Rough figures, taken from calculations and perturbed at random

compound  symmetry  system  functional  remark  result
beta-silicon nitride  -  Ti substituting for Si adjacent to antisite Si on the N sublattice  approximate HSE  -  association energy (isolated defects minus complex) for Si(N) (q = +2) + Ti(Si) (q = 0) → (Si(N)-Ti(Si)) (q = +2) 1.69 eV
alpha-alumina  -  Si substituting for Al adjacent to C substituting for O  approximate HSE  -  association energy (isolated defects minus complex) for C(O) (q = -2) + Si(Al) (q = -1) → (C(O)-Si(Al)) (q = -3) 1 eV
alpha-quartz SiO2  P3221  Ge on Si's site next to N on O's site  approximate HSE  -  association energy (isolated defects minus complex) for neutral defects 0.18 eV
monoclinic hafnium oxide  P2_1/c  Y substituting for Hf adjacent to Ca substituting for Hf  approximate HSE  -  association energy (isolated defects minus complex) for Ca(Hf) (q = -2) + Y(Hf) (q = -1) → (Ca(Hf)-Y(Hf)) (q = -3) -0.87 eV
wurtzite gallium nitride  -  Li interstitial adjacent to Mn substituting for Ga  approximate HSE  -  association energy (isolated defects minus complex) for Mn(Ga) (q = 0) + Li(i) (q = +1) → (Mn(Ga)-Li(i)) (q = +1) -0.1 eV
wurtzite aluminum nitride  P6_3mc  Si substituting for Al adjacent to Ca substituting for Al  approximate HSE  -  association energy (isolated defects minus complex) for Ca(Al) (q = 0) + Si(Al) (q = +1) → (Ca(Al)-Si(Al)) (q = +1) -0.16 eV
diamond-cubic germanium  Fd-3m  Bi substitutional adjacent to an As substitutional  approximate HSE  -  association energy (isolated defects minus complex) for As(Ge) (q = +1) + Bi(Ge) (q = +1) + 2 e⁻ → (As(Ge)-Bi(Ge)) (q = 0) 0.47 eV
diamond cubic silicon  -  Si self-interstitial adjacent to an Au substitutional  approximate HSE  Au_Si–Si_i(0) has rearranged away from the named sites  association energy (isolated defects minus complex) for neutral defects 3.4 eV
zinc-blende gallium phosphide  F-43m  Ga vacancy adjacent to N substituting for P  approximate HSE  N_P–v_Ga can rearrange into a lower defect; v_Ga can rearrange into a lower defect  association energy (isolated defects minus complex) for N(P) (q = 0) + V(Ga) (q = 0) → (N(P)-V(Ga)) (q = 0) -0.17 eV